ML-DFT-r2SCAN gives the (210) facet of ScZnSi [Pnma, #62] a surface energy per unit area of 1.25 J/m².
ML-DFT-r2SCAN gives ScAs deposited on H-terminated diamond (111) a specific interface energy γi of 0.39 J/m².
ML-r2SCAN+rVV10 gives the (101̄4) facet of KErTe₂ [R3̄m, #166] (remark: 4f levels left out) a valence band maximum below the vacuum level of 4.78 eV.
an ML model of a dielectric-dependent hybrid+SOC predicts that the β-(Al₀.₇₅In₀.₂₅)₂O₃/β-AlIn₀.₂₅Ga₀.₇₅O₃ interface (substrate: β-Al₀.₂₅Ga₁.₇₅O₃(010)) (remark: this method failed a lab check) has a conduction-band offset (β-AlIn₀.₂₅Ga₀.₇₅O₃ minus β-Al₁.₅In₀.₅O₃) of -0.18 eV.
ML-r2SCAN+rVV10 predicts that the (041) facet of ZrGaH₃ [Cmcm, #63] has a work function φ of 4.13 eV.
ML-r2SCAN+rVV10 with HSE06 band edges gives triclinic CaGe₂O₅ (101̄) with a cubic InAs (110) overlayer a valence-band offset (InAs minus CaGe₂O₅) of 2.70 eV.
ML-r2SCAN with HSE06 band edges gives the point defect Al_Y in Ba₂YBiO₆ [C2/m, #12] (remark: further charges may be stable) a (0/1-) charge transition level above the VBM of 3.49 eV.
ML-r2SCAN+rVV10 with HSE06 band edges predicts that Pm-3n W(100) on P-3m1 La2O3(0001) (remark: this method failed a lab check) has an electron injection barrier of 1.59 eV.
ML-r2SCAN+U gives Ba₂CrWO₆ [P1, #1] a hole effective mass of 2.90 m0.
ML-DFT-HSE06 predicts that Mg₂CoGa₆O₁₂ [R3̄, #148] has an optical dielectric constant of 3.63.
ML-DFT-HSE06 predicts that B on Si's site in Cu2ZnSiS4 [Pc] (remark: further charges may be stable) has a (0/1-) charge transition level above the VBM of 0.23 eV.
ML-HSE06+SOC predicts that the GaSb/Cd₀.₈₇₅Mg₀.₁₂₅S₀.₈₁₂₅Te₀.₁₈₇₅ interface (substrate: GaSb(001)) (remark: this method failed a lab check) has a valence-band offset (GaSb minus Cd₀.₈₇₅Mg₀.₁₂₅S₀.₈₁₂₅Te₀.₁₈₇₅) of 1.46 eV.
ML-DFT-r2SCAN gives Ni₃Au₂Ge [P3̄m1, #164] a B0 of 174 GPa.
ML-DFT-r2SCAN predicts that ScTi₆NiN₈ [I4̄3m, #217] has an estimated band gap of 0.00 eV.
ML-r2SCAN+rVV10 predicts that a film of bcc Mo (110) on tetragonal Ba₂ZrO₄ (001) (remark: this method failed a lab check) has a work per unit area to separate the interface into two free surfaces of 1.06 J/m².
ML-r2SCAN+rVV10 predicts that the (110) surface of CaTe2 [Pnnm] has a valence band maximum below the vacuum level of 5.09 eV.
ML-DFT-HSE06 gives the (31-2) surface of K2PbO2 [C2/c] (from the bulk band edges) a valence band maximum below the vacuum level of 3.85 eV.
ML-DFT-r2SCAN predicts that amorphous Te46Al29Ta25 oxynitride with 30% N (remark: a learned potential made the glass) has a ΔEf of -1.84 eV atom⁻¹.
ML-DFT-r2SCAN predicts that the (114) facet of Cr₄NiGe₄ [C2/m, #12] has a work function φ of 4.57 eV.
ML-r2SCAN+rVV10 gives the BaBrI homobilayer (remark: this method failed a lab check) an energy per unit area required to separate the layers of 0.242 J/m².
ML-DFT-r2SCAN gives CuCd₂InS₄ [I4̄, #82] a B0 of 66 GPa.
ML-DFT-HSE06 predicts that LaNdZr₂O₇ [Imma, #74] (remark: 4f levels left out) has an estimated band gap of 5.29 eV.
ML-r2SCAN+rVV10 predicts that a film of γ′-Cu₃Al (100) on cubic SiC₂N₄ (110) (remark: this method failed a lab check) has a work per unit area to separate the interface into two free surfaces of 0.53 J/m².
ML-r2SCAN+rVV10 gives a film of hexagonal YB₂ (101̄1) on NaCl-type ErAs (100) (remark: this method failed a lab check) a work per unit area to separate the interface into two free surfaces of 1.51 J/m².
ML-r2SCAN with HSE06 band edges predicts that the point defect Sbᵢ in MgB₉N [R3̄m, #166] (at the chemical potential limit most favorable to the defect) (remark: further charges may be stable) has a defect formation energy with EF halfway between the VBM and CBM of 7.33 eV.
ML-DFT-r2SCAN gives the (100) surface of Er2Zr2GeO6(BO3)2 [C2] (remark: 4f levels left out) a valence band maximum below the vacuum level of 7.11 eV.
ML-RPBE gives the (001) facet of rhodium germanide [P4/nmm, #129] a C adsorption energy (RPBE) of 3.43 eV.
ML-DFT-r2SCAN predicts that TiAl₅In₄ [Cmmm, #65] has an estimated band gap of 0.00 eV.
ML-DFT-r2SCAN gives a-Si₂₆.₅Al₁₃O₃₆.₃N₂₄.₂ (remark: a learned potential made the glass) an estimated bandgap energy with band tails included of 3.60 eV.
ML-r2SCAN+rVV10 gives yttrium sesquichloride [Pmc2₁, #26] (evaluated at temperature T = 300 K) a κ_lat without phonon-isotope scattering of 3.6 W/mK.
an ML model of a learned potential gives amorphous As80La20 oxynitride with 19% N a density of 4.54 g/cm3.
ML-r2SCAN+rVV10 with HSE06 band edges predicts that monolayer h-BN on Ti(11-20) (remark: this method failed a lab check) has an electron injection barrier of 1.56 eV.